A machine-learned model estimated all of the following values to approximate the stated functional; they are not calculations or measurements. Some random noise has been added.

Q: What is the ML-predicted r2SCAN dopant segregation energy (best interface site relative to the semiconductor interior, negative if the interface is preferred) for the Nb_i defect at the buried interface of CoSi$_2$-covered Ge(100) (remark: an idealized interface)? A: -3.8 eV.
The ML-predicted r2SCAN data give the minimum segregation energy (interface minus semiconductor interior, at the most favourable site) for an interface between Bi and Si(100) containing an extra Zr atom between lattice sites (remark: an idealized interface) as -1.14 eV.
Estimated dopant segregation energy (best interface site relative to the semiconductor interior, negative if the interface is preferred) for Ge occupying one Si site at the interface of Si(110) with an overlayer of PdGa$_5$ (relaxed from COD 1522867) (remark: an idealized interface) (ML-predicted r2SCAN): -0.17 eV.
ML-predicted r2SCAN | the Au (fcc)/Si(110) interface with In on a host lattice site (remark: an idealized interface) | interface segregation energy (lowest-energy interface site minus semiconductor bulk site) | -1.89 eV
System: Sb on the Si sublattice at the buried interface of ScCu-covered Si(100) (remark: an idealized interface); functional: ML-predicted r2SCAN; segregation energy (energy change on moving the dopant from inside the semiconductor to its most stable interface site): about -0.54 eV.
If you need the bulk-to-interface transfer energy (dopant energy at the best interface site minus that in the semiconductor) for Zn at a site normally held by Si at the buried interface of ZrMo$_2$-covered Si(111) (remark: an idealized interface), ML-predicted r2SCAN gives -1.8 eV.
The ML-predicted r2SCAN value of the segregation energy (energy change on moving the dopant from inside the semiconductor to its most stable interface site) for Cl at an interstitial site where Hf$_5$Si$_3$ meets Ge(111) (remark: an idealized interface) is -3.6 eV.
[ML-predicted r2SCAN] The interfacial dopant segregation energy for the V$_3$Pt/Si(111) interface with Sb at a site normally held by Si (remark: an idealized interface) is -0.6 eV.
ML-predicted r2SCAN puts the solute segregation energy (energy with the dopant at its preferred interface site less that with it in the semiconductor) for a single Pd interstitial at the junction of Zn and Si(100) (remark: an idealized interface) at -2.1 eV.
The table lists the ML-predicted r2SCAN segregation energy (energy change on moving the dopant from inside the semiconductor to its most stable interface site) for one Na atom in an interstitial position at the interface that Si(111) forms with WP$_2$ (remark: an idealized interface) as -2.0 eV.
ML-predicted r2SCAN puts the interfacial segregation energy for one B atom in place of a host Si atom in the interfacial region of Ir$_2$Si (Co2Si type)/SiGe(100) (remark: an idealized interface) at -0.21 eV.
We consider an interface between PdGa$_5$ and Si(110) containing an interstitial Al atom (remark: an idealized interface), for which the ML-predicted r2SCAN interfacial dopant segregation energy is -2.5 eV.
We report the ML-predicted r2SCAN interface segregation energy for one Ga atom in place of a host Si atom at the junction of ErSi and Si(110) (remark: an idealized interface) as about -0.7 eV.
